ML-r2SCANh gives Mg3BeZn2Te6 in I-42m a high-frequency dielectric constant of 5.92.
ML-r2SCAN meta-GGA gives CaHfPt2O7 in C2 a high-frequency dielectric constant of 6.13.
ML-HSE06 hybrid DFT predicts that Sr6La2Fe4O15 in P2/c has a high-frequency dielectric constant of 3.91.
ML-r2SCAN meta-GGA gives C16H13NO in P-1 a high-frequency dielectric constant of 3.14.
ML-HSE06 hybrid DFT predicts that Li8LaBi7S16 in P-1 has a high-frequency dielectric constant of 8.2.
ML-r2SCAN meta-GGA gives Ho2SiO4Te in Pbcm a high-frequency dielectric constant of 5.37.
ML-r2SCAN meta-GGA predicts that K3Sc3TiS8 in R-3m has an electronic dielectric permittivity ε_el (r2SCAN meta-GGA) of 5.84.
ML-HSE06 hybrid DFT predicts that LaTe6Br3 in R-3c has a high-frequency dielectric constant of 8.0.
ML-r2SCAN meta-GGA predicts that V2O5 (vanadium(V) oxide) in C2 has a high-frequency dielectric constant of 4.69.
ML-r2SCAN and r2SCAN+rVV10 predicts that BaCa4S5 in I4/mmm has a high-frequency dielectric constant of 4.57.
ML-r2SCAN and r2SCAN+rVV10 gives Ba2ZrCr6PdS12 in P-1 a high-frequency dielectric constant of 9.6.
ML-r2SCAN meta-GGA gives RbNaMgF3I in Pmc21 an electronic dielectric permittivity ε_el (r2SCAN meta-GGA) of 2.52.
ML-r2SCAN+U and HSE06 predicts that SrCr3(CO3)4 in R3 has a high-frequency dielectric constant of 3.13.
ML-r2SCAN and r2SCAN+rVV10 predicts that AgScS2 in P3m1 has a high-frequency dielectric constant of 7.54.
ML-r2SCAN meta-GGA predicts that SrLiMgPSe in Pna21 has an electronic dielectric permittivity ε_el (r2SCAN meta-GGA) of 5.62.
ML-HSE06 hybrid DFT predicts that Cu2ZnCl4 in I-42m has a high-frequency dielectric constant of 3.30.
ML-r2SCAN meta-GGA gives Bi2BeO4 in C2/m a high-frequency dielectric constant of 5.27.
ML-HSE06 hybrid DFT gives Sm2Co(SO4)2(TeO3)2 in P212121 a high-frequency dielectric constant of 3.15.
ML-r2SCAN and r2SCAN+rVV10 predicts that Pb2SeS in P21/m has a high-frequency dielectric constant of 13.1.
ML-r2SCAN meta-GGA gives USe2O9 in P-1 an electronic dielectric permittivity ε_el (r2SCAN meta-GGA) of 3.06.
ML-HSE06 hybrid DFT predicts that Ra2As6O11 in P1 has a high-frequency dielectric constant of 3.37.
ML-r2SCAN meta-GGA gives Hf3Si2GeO12 in Cm an electronic dielectric permittivity ε_el (r2SCAN meta-GGA) of 3.88.
ML-HSE06 hybrid DFT predicts that Rb3Nb3O6(BO3)2 in P31m has a high-frequency dielectric constant of 3.73.
ML-r2SCAN meta-GGA predicts that Sr4ZnSiGe7O21 in Pnnm has a high-frequency dielectric constant of 3.12.